1. Zr3Cu4Si4 (space group Immm): ML-r2SCAN largest phonon frequency in the Brillouin zone 412 cm-1
2. Mn-Co compound MnCo15 (space group Pm-3m, #221): ML-r2SCAN largest phonon frequency in the Brillouin zone 299 cm-1
3. AlLu2(PO4)3 (space group P3m1, #156): ML-r2SCAN+U largest phonon frequency in the Brillouin zone 1274 cm-1
4. Nb-V-Sn compound Nb3V4Sn2 (space group P-3m1, #164): ML-r2SCAN largest phonon frequency in the Brillouin zone 275 cm-1
5. Ca2TcC2 (space group Pnma): ML-r2SCAN largest phonon frequency in the Brillouin zone 954 cm-1
6. In2TiWB4O6N4 (space group P312): ML-r2SCAN largest phonon frequency in the Brillouin zone 1500 cm-1
7. calcium zinc selenide (Ca3ZnSe4) (space group P-43m, #215): ML-r2SCAN+rVV10 largest phonon frequency in the Brillouin zone 274 cm-1
8. LiGaTe2O8 (space group C2/c): ML-r2SCAN+U largest phonon frequency in the Brillouin zone 834 cm-1
9. gallium copper aluminum nitride (GaCuAl2N4) (space group Pm, #6): ML-r2SCAN+rVV10 largest phonon frequency in the Brillouin zone 861 cm-1
10. Ru6GaGe (space group P4/mmm): ML-r2SCAN largest phonon frequency in the Brillouin zone 262 cm-1
11. Cu2HgSiSe3O (space group Cm, #8): ML-r2SCAN largest phonon frequency in the Brillouin zone 763 cm-1
12. Fe(SO3)F (space group P2_1/c, #14): ML-r2SCAN+U largest phonon frequency in the Brillouin zone 1149 cm-1
13. Mg-Nb-Zn-Rh compound MgNb28Zn2Rh (space group Cmmm, #65): ML-r2SCAN largest phonon frequency in the Brillouin zone 277 cm-1
14. Sc4Tl3GaC4O4 (space group P-1): ML-r2SCAN largest phonon frequency in the Brillouin zone 1141 cm-1
15. LaTiS6 (space group Pm): ML-r2SCAN+rVV10 largest phonon frequency in the Brillouin zone 583 cm-1
16. francium niobium cobalt fluoride (FrNbCo3F12) (space group P-1, #2): ML-r2SCAN+U largest phonon frequency in the Brillouin zone 672 cm-1
17. rubidium indium selenide (space group I4/mcm, #140): ML-r2SCAN largest phonon frequency in the Brillouin zone 232 cm-1
18. KNa3Ta3NbO12 (space group R-3, #148): ML-r2SCAN largest phonon frequency in the Brillouin zone 950 cm-1
19. strontium rhenium hydride (SrReH9) (space group P6_3/mmc, #194): ML-r2SCAN largest phonon frequency in the Brillouin zone 2265 cm-1
20. CrO(SeO4) (space group C2, #5): ML-r2SCAN+U largest phonon frequency in the Brillouin zone 987 cm-1
21. BeBSiO4(OH) (space group P2_1/c, #14): ML-r2SCAN largest phonon frequency in the Brillouin zone 3677 cm-1
22. Cu-Pt compound CuPt3 (space group Pm-3m, #221): ML-r2SCAN largest phonon frequency in the Brillouin zone 206 cm-1
23. sodium zinc gold sulfide (Na2ZnAu4S4) (space group Ibam, #72): ML-r2SCAN largest phonon frequency in the Brillouin zone 367 cm-1
24. Rb2Mn3O4 (space group Ibam): ML-r2SCAN largest phonon frequency in the Brillouin zone 602 cm-1